According to ML-r2SCAN meta-GGA, cubic PtPbS in #198 has a low-frequency dielectric constant of 34.3.
According to ML-r2SCAN+U and HSE06, triclinic SnNi₄H₂Si₄B₂O₁₈ in #2 has a low-frequency dielectric constant of 6.20.
At the ML-r2SCAN meta-GGA level, orthorhombic GaAl₇Y₂Gd₆O₂₄ in #36 shows a low-frequency dielectric constant of 17.5.
According to ML-r2SCAN meta-GGA, trigonal Ag₂Ba₃H₁₂ in #164 has a low-frequency dielectric constant of 13.5.
At the ML-r2SCAN and HSE06 level, monoclinic Sr₄EuO₁₀Ac₃ in #8 shows a low-frequency dielectric constant of 20.1.
According to ML-r2SCANh, monoclinic MgBa₅O₆ in #12 has a low-frequency dielectric constant of 48.6.
According to ML-r2SCAN and r2SCAN+rVV10, In7AlAs8 in F-43m has a low-frequency dielectric constant of 14.7.
At the ML-r2SCANh level, monoclinic Mg₂Ge₂As₃P in #5 shows a low-frequency dielectric constant of 11.0.
At the ML-r2SCAN meta-GGA level, orthorhombic CoCa₃O₄ in #47 shows a low-frequency dielectric constant of 21.0.
According to ML-r2SCAN meta-GGA, cubic RhAsO in #198 has a low-frequency dielectric constant of 21.3.
At the ML-r2SCANh level, monoclinic HfGaHgLaO₆ in #7 shows a low-frequency dielectric constant of 31.9.
At the ML-r2SCAN meta-GGA level, orthorhombic SrLuO₄B in #56 shows a low-frequency dielectric constant of 10.9.
At the ML-r2SCAN meta-GGA level, Ga(BrO3)3 in P63 shows a low-frequency dielectric constant of 6.50.
According to ML-r2SCAN meta-GGA, triclinic MgZn₃Cu₂Ge₄Au₆S₁₆ in #2 has a low-frequency dielectric constant of 9.4.
According to ML-r2SCAN meta-GGA, orthorhombic ZnGeSiO₅ in #62 has a low-frequency dielectric constant of 8.3.
According to ML-r2SCAN and r2SCAN+rVV10, monoclinic Li₂Ge₂Te₃ in #8 has a low-frequency dielectric constant of 67.
At the ML-r2SCAN and r2SCAN+rVV10 level, orthorhombic Ag₂Al₂Hf₃S₁₀ in #64 shows a low-frequency dielectric constant of 14.0.
At the ML-r2SCAN+U and HSE06 level, cubic ScFeBa₂O₆ in #225 shows a low-frequency dielectric constant of 35.5.
At the ML-r2SCAN+U+rVV10 and PBEsol+U level, CuBrCl in Cm shows a low-frequency dielectric constant of 7.4.
According to ML-r2SCAN and r2SCAN+rVV10, TlLaSe2 in R-3m has a low-frequency dielectric constant of 20.5.
At the ML-HSEsol level, tetragonal SnCdRb₂Se₄ in #121 shows a low-frequency dielectric constant of 8.4.
At the ML-r2SCAN and r2SCAN+rVV10 level, AlSbSe3 in Cmc21 shows a low-frequency dielectric constant of 19.3.
According to ML-r2SCAN and r2SCAN+rVV10, tetragonal InLiTe₂ in #122 has a low-frequency dielectric constant of 8.9.
According to ML-r2SCAN meta-GGA, BeP2 in Pna21 has a low-frequency dielectric constant of 8.8.